Estimates, from a fitted model

ML-estimated forbidden gap [eV]:
ErBiMo2O9 is 2.83
Br0.9Cl0.1 (space group Cmce) is 2.07
Yb0.08Ho0.92CrO3 is 3.13
Eu0.2Sm0.8BiW2O9 is 3.42
Zn(ClO3)2 (space group P21) is 6.92
Ca0.1Cu1.9O is 2.38
Li0.01Na0.99H is 5.37
In8S4.53Te10.47 is 1.23
RbSmZnSe3 is 2.46
BaPrCuSe3 is 1.90
SmMoN3 is 1.32
Sr2Bi2S3O2 is 1.75
Cd0.27Hg0.73O is 2.01
KZn4(LaO3)3 is 3.57
Sr2As2O7 is 4.81
V3Bi(GeO4)3 is 1.85
Rb2CaAs2O7 is 5.09
Ba0.1Sr0.9TiO3 is 3.28
EuIrO3 is 1.23
Rb4MgGe2Se6 is 2.36
V4SbS8 is 0.41
AgGa0.6In0.4Te2 (space group I-42d) is 1.14
KCuSiS3 is 2.88
ZnSe0.96O0.04 is 2.51